Within ML-r²SCAN, Ca₁₆Mg₃₂AlIr₈Au₇ (R3m, No. 160) is found to have a formation energy with spin-orbit coupling of -0.36 eV/atom.
ordered Zr₀.₂Ti₀.₈Si (P2/c, No. 13) was studied in ML-r²SCAN, where its resistivity times mean free path along best axis equals 30.8 ×10⁻¹⁶ Ω m².
Within ML-HSE, Cs3AcAs2Se6 (C2/m) is found to have an estimated least direct gap of 2.56 eV.
SrBeZnN (C2/m) was studied in ML-r²SCAN, where its highest plasma frequency equals 4.99 eV.
LuAgAs₂ (lutetium silver arsenide) (P4̄2m, No. 111) was studied in ML-r²SCAN, where its sunlight absorbed by an opaque piece equals 47.6 %.
Ge₃OF₅ (Cmmm, No. 65) was studied in ML-r2SCAN+U, where its hole density of states mass equals 3.35 m_e.
Sc4MoIr5 (P4/mmm) was studied in ML-r²SCAN, where its reflectance (550 nm) equals 53.1 %.
C10H8Sb2O3S (P-1) was studied in ML-r2SCAN+rVV10 shifted to the HSE06 gap, where its onset of direct absorption at 10 per μm equals 3.57 eV.
PtP2S6 (C2) was studied in ML-r2SCAN+rVV10 and r2SCAN, where its electron polaron binding equals 9 meV.
intermetallic Y₃Pd₄Sn₂ (C2/m, No. 12) was studied in ML-r²SCAN, where its reflectance (550 nm) equals 47.3 %.
Within ML-HSE, the (001) facet of HfZr₂Pd₄Sb₄ (hafnium zirconium palladium antimonide) (I4̄2m, No. 121) (from the bulk band edges) is found to have an electron affinity of 3.62 eV.
Within ML-r²SCAN, intermetallic SrAu₈Zn₄ (I4/mmm, No. 139) is found to have a permittivity at 633 nm (ε2) of 14.3.
Within ML-r2SCAN+U shifted to the HSE06 gap, cobalt metastannate (R3̄, No. 148) is found to have an efficiency of an ideal solar cell 0.5 μm thick by direct absorption of 1.6 %.
Within ML-r2SCAN shifted to the HSE06 gap, Nd₂B₈O₁₅ (P2/c, No. 13) is found to have a birefringence at long wavelengths of 0.0201.
Within ML-r²SCAN, Rb₃SmAc₂O₆ (rubidium samarium actinium oxide) (C2/m, No. 12) is found to have a distance to the next valence band of 0.005 eV.
Within ML-r²SCAN, BaGeF₄ (Cmcm, No. 63) is found to have a r2SCAN gap without the coupling of 4.27 eV.
Y₆PdO₁₂ (yttrium palladium oxide) (R3̄, No. 148) was studied in ML-r²SCAN, where its vibrational free energy (1000 K) equals -236 meV/atom.
Within ML-r²SCAN, YGaSi₂ (yttrium gallium silicide) (P4/mmm, No. 123) is found to have a Poisson ratio of 0.268.
Within ML-r2SCAN+rVV10 shifted to the HSE06 gap, CsNpSeS₂O₂ (P2₁, No. 4) is found to have an estimated onset above band gap of 0.049 eV.
Within ML-r²SCAN, AcSeS (P4/nmm, No. 129) is found to have an elastic constant (C12) of 50 GPa.
Within ML-r²SCAN, Sr2GeN2 (Ima2) is found to have a volume of 19.2 Å³ per atom.
AgScSe₂ (silver scandium selenide) (R3̄m, No. 166) was studied in ML-r²SCAN, where its r2SCAN gap without the coupling equals 1.20 eV.
GdBrF4 (C2/c) was studied in ML-r2SCAN shifted to the HSE06 gap + SOC, where its refractive index at long wavelengths equals 1.66.
Sr₃Pd₄Si₂ (strontium palladium silicide) (C2/m, No. 12) was studied in ML-r²SCAN, where its interband ε2 (2 eV) equals 9.8.